ML estimates for possibly hypothetical materials

| compound | space group | functional | calculated density [g/cm3] |
|---|---|---|---|
| Li2PdIrH6 | Fm-3m | ML-GGA-PBEsol | 6.43 |
| Ti10In3GaAsRh | I-4m2 | ML-r²SCAN | 6.43 |
| Ni2Pt3Ag2 | I4/mmm | ML-r²SCAN | 15.0 |
| RuWO6 | P21/c | ML-r²SCAN+rVV10 | 6.58 |
| PtGeAs | Pbca | ML-r²SCAN | 10.6 |
| Ag3Ge3As3Pd5Se4 | R3m | ML-r²SCAN | 7.23 |
| DyTiSbO6 | P312 | ML-r²SCAN+rVV10 | 6.42 |
| SrLa4Y4Cr2Pd2 | Cc | ML-r²SCAN | 5.62 |
| In4P2S3 | Imm2 | ML-r²SCAN+rVV10 | 4.41 |
| Mg2Cu3O5 | Immm | ML-r²SCAN+U | 5.50 |
| Th2P2As | I4/mmm | ML-rev-vdW-DF2 | 8.18 |
| WRu2N | P-3m1 | ML-r²SCAN | 13.9 |